{"formula": "amorphous In31.6W3Hf3O62.4", "xc": "ML-r2SCAN+rVV10", "remark": "a learned potential made the glass", "density (d) [g cm⁻³]": 7.18}
{"formula": "amorphous Ta23.8Si5.6O70.6", "xc": "ML-r2SCAN+rVV10", "remark": "a learned potential made the glass", "density (d) [g cm⁻³]": 6.49}
{"formula": "amorphous PTeS (atomic ratio P:Te:S = 14:8:78)", "xc": "ML-r2SCAN+rVV10", "remark": "a learned potential made the glass", "density (d) [g cm⁻³]": 2.40}
{"formula": "amorphous InZrSe (atomic ratio In:Zr:Se = 28:11:61)", "xc": "ML-r2SCAN+rVV10", "remark": "a learned potential made the glass", "density (d) [g cm⁻³]": 5.43}
{"formula": "amorphous Zr28.8Lu5.5O65.8", "xc": "ML-r2SCAN+rVV10", "remark": "a learned potential made the glass", "density (d) [g cm⁻³]": 6.10}
{"formula": "amorphous Te22.3K10.2P3.4Hf1.9O62.1", "xc": "ML-r2SCAN+rVV10", "remark": "a learned potential made the glass", "density (d) [g cm⁻³]": 4.75}
{"formula": "amorphous Si7Te70Se23", "xc": "ML-r2SCAN+rVV10", "remark": "a learned potential made the glass", "density (d) [g cm⁻³]": 5.19}
{"formula": "amorphous Si70Zr22Al8 oxynitride with 42% N", "xc": "ML-r2SCAN+rVV10", "remark": "a learned potential made the glass", "density (d) [g cm⁻³]": 3.40}
{"formula": "amorphous Ta25.8Ti3.2O71", "xc": "ML-r2SCAN+rVV10", "remark": "a learned potential made the glass", "density (d) [g cm⁻³]": 7.19}
{"formula": "amorphous Se39Al25Zn22La14 oxide", "xc": "ML-r2SCAN+rVV10", "remark": "a learned potential made the glass", "density (d) [g cm⁻³]": 4.59}
{"formula": "amorphous InSbTe (atomic ratio In:Sb:Te = 36:21:43)", "xc": "ML-r2SCAN+rVV10", "remark": "a learned potential made the glass", "density (d) [g cm⁻³]": 6.00}
{"formula": "amorphous In75Hf25 oxide", "xc": "ML-r2SCAN+rVV10", "remark": "a learned potential made the glass", "density (d) [g cm⁻³]": 7.56}